Estimates, from a fitted model

# ML-estimated melting point [kelvin]; ML-estimated volume per atom [Å³]; ML-estimated bulk modulus [GPa]; ML-estimated formation enthalpy [eV/atom]
Lu26Mn8In9 is 1400 24.7 69 -0.36
Tm2ZnFeS5 is 1600 20.4 73 -1.60
orthorhombic TlHgI3 (Cmcm, No. 63) is 520 38.9 16 -0.47
MnAgSb is 1000 21.4 53 -0.08
AuF4Tl is 650 16.55 32 -1.46
Fe2Mn2O7 is 1600 10.10 190 -1.78
CaSc is 1200 32.8 31 -0.02
Sc2Te5O13 is 1200 14.59 47 -1.84
BeFI is 760 22.7 17 -2.04
arsenic(III) fluoride is 300 16.48 9 -2.19
GeSb12O20 is 1000 15.97 44 -1.49
orthorhombic VH5 (Pnma, No. 62) is 410 7.54 24 0.07
Ce6Ru2C is 1100 25.0 51 -0.37
Li3CeCl6 is 840 21.8 29 -2.35
ZrAu2 is 1900 18.28 160 -0.62
Ag2HgBr4 is 550 29.0 18 -0.56